Surrogate-model predictions

ML-HSE06 hybrid DFT gives a Sn_La-Lu_La pair in rhombohedral LAO (R-3c, #167) a pairing energy for (Lu_La–Sn_La) (q = +2) from Lu_La (q = +1) + Sn_La (q = +1) (> 0 is attractive) of 0.05 eV.

surrogate HSE06 hybrid DFT gives a N_i-Li_Al pair in aluminum nitride (AlN) (remark: shallow levels aren't counted) a (-3/-2) triple acceptor level above the valence band of 4.35 eV.

ML-HSE06 hybrid DFT gives a K_i-Sn_Ga pair in monoclinic gallium(III) oxide a pairing energy for (Sn_Ga–K_i) (q = +2) from Sn_Ga (q = +1) + K_i (q = +1) (> 0 is attractive) of -0.38 eV.

ML-predicted HSE06 hybrid DFT gives a Li_i-Hf_Ga pair in CuAu-I ordered InGaAs2 (P-4m2, #115) (ordered alloy phase) a pairing energy for EF at the CBM (> 0 is attractive) of -0.23 eV.

ML-predicted HSE06 hybrid DFT predicts that a V_P-O_P pair in indium phosphide (InP) (remark: shallow levels aren't counted) has a (0/+2) transition level above the valence band of 0.74 eV.

ML-predicted HSE06 hybrid DFT gives a S_N-Hf_Ga pair in gallium nitride (GaN) a pairing energy for (Hf_Ga–S_N) (q = +2) from Hf_Ga (q = +1) + S_N (q = +1) (> 0 is attractive) of -0.75 eV.

ML-estimated HSE06 hybrid DFT gives interstitial vanadium adjacent to a P-on-Si substitution in alpha-quartz silica (P3221, #154) (remark: shallow levels aren't counted) a (+2/+3) triple donor level above the valence band of 2.35 eV.

ML-r2SCAN meta-GGA predicts that In diffusing interstitially in rutile germania (3+ charge state) has a migration barrier of 0.64 eV.

ML-estimated HSE06 hybrid DFT gives a Sn_Zn-Be_Zn pair in cubic zinc sulphide (remark: shallow levels aren't counted) a (0/+2) transition level below the conduction band of 1.46 eV.

estimated HSE06 hybrid DFT gives As on Cd's site next to interstitial H in zinc-blende CdTe (F-43m) (remark: shallow levels aren't counted) a (0/+2) transition level below the conduction band of 0.85 eV.

ML-HSE06 hybrid DFT predicts that a Li_i-F_O pair in zinc oxide (ZnO) has a pairing energy for neutral pair from neutral constituents (> 0 is attractive) of -0.54 eV.

ML-predicted HSE06 hybrid DFT gives a Co_i-As_Hf pair in monoclinic hafnia (P21/c, #14) a pairing energy for (As_Hf–Co_i) (q = -3) from As_Hf (q = -3) + Co_i (q = 0) (> 0 is attractive) of 1.35 eV.

ML-predicted HSE06 hybrid DFT predicts that In on Ti's site next to interstitial F in anatase TiO2 (I41/amd) has a pairing energy for (In_Ti–F_i) (q = -2) from In_Ti (q = -1) + F_i (q = -1) (> 0 is attractive) of 0.09 eV.

ML-predicted HSE06 hybrid DFT predicts that a Sr_B-Sc_B pair in cubic boron arsenide has a pairing energy for (Sc_B–Sr_B) (q = -1) from Sc_B (q = 0) + Sr_B (q = -1) (> 0 is attractive) of 0.15 eV.

surrogate HSE06 hybrid DFT predicts that a Te_N-Hf_Si pair in disilicon dinitride oxide (Si2N2O) (Cmc21, #36) has a pairing energy for EF at the VBM (> 0 is attractive) of 1.03 eV.

estimated HSE06 hybrid DFT gives S on W's site next to a vacancy of W in 2H-WS2 (P63/mmc) a pairing energy for (S_W–V_W) (q = -2) from S_W (q = 0) + V_W (q = -2) (> 0 is attractive) of 0.72 eV.